A fitted model's guesses for materials that may not exist (not simulated directly):

NiGeO3 (R3c), (11-20) surface, from the bulk band edges | ML-r2SCAN+U | E_vac − E_VBM: 7.91 eV
Tc3Si/a-Al2O3 interface, with 2 interfacial O atoms per nm² | ML-DFT (r2SCAN) (remark: a learned potential made the glass) | unrelaxed work of separation: 1.85 J/m²
Co2PtMg2 (Cmmm) | ML-DFT (r2SCAN) | B0: 112 GPa
Ca0.5Pb0.5Hf0.75Ge0.25O3/BaxPb1−xTiO3 (x = 0.5) on a (001) LaScO3 substrate | an ML model of a dielectric-dependent hybrid with spin–orbit coupling (remark: this method failed a lab check) | conduction band step from the first layer to the second layer: -1.99 eV
zirconium indium germanium oxide glass (Zr0.35In0.35Ge0.3O1.825) | ML-r2SCAN with HSE06's shift (remark: a learned potential made the glass; this method failed a lab check) | estimated Tauc-plot optical bandgap: 3.97 eV
Cmcm TaB(010) on P-3m1 Ba3MgNb2O9(01-11) | ML-r2SCAN+rVV10 (remark: this method failed a lab check) | separation work: 2.86 J/m²
P63mc CdSe(0001)A on Pmn21 Ag3PS4(010) | ML-r2SCAN+rVV10 (remark: this method failed a lab check) | separation work: 0.52 J/m²
bilayer VF4 | ML-r2SCAN+rVV10 (remark: this method failed a lab check) | interfacial work of separation: 0.268 J/m²
Cs3Tl3B6Br8Cl16 (P-1) | ML-hybrid DFT (HSE06) | estimated energy gap: 5.43 eV
LaScO3/NaNbO3 on a (001) Ba0.5Sr0.5TiO3 substrate | an ML model of a dielectric-dependent hybrid with spin–orbit coupling (remark: this method failed a lab check) | valence band step from the second layer to the first layer: -0.03 eV
TiGeO4 (118) surface (I4_1/amd), from the bulk band edges | ML-hybrid DFT (HSE06) | E_vac − E_VBM: 8.86 eV
W (Pm-3n), isolated Cu solute atom | ML-DFT (r2SCAN) | E_sol relative to the pure solute element: 1.23 eV
SrHfO3/KTaO3 on a (001) K0.5Ag0.5TaO3 substrate | an ML model of a dielectric-dependent hybrid with spin–orbit coupling (remark: this method failed a lab check) | valence band step from the second layer to the first layer: -0.16 eV
CaSrAg2Se2F2 (P2_1/c) | ML-DFT (r2SCAN) | static relative permittivity: 16.0
Cu6Pd2Si3 (Ibam) | ML-r2SCAN, from the Fermi surface | average unscreened plasma frequency: 4.06 eV
LaAlxLu1−xO3 (x = 0.25)/AgNbO3 on a (001) Ba0.5Pb0.5Zr0.5Sn0.5O3 substrate | an ML model of a dielectric-dependent hybrid with spin–orbit coupling (remark: this method failed a lab check) | valence band step from the second layer to the first layer: -0.41 eV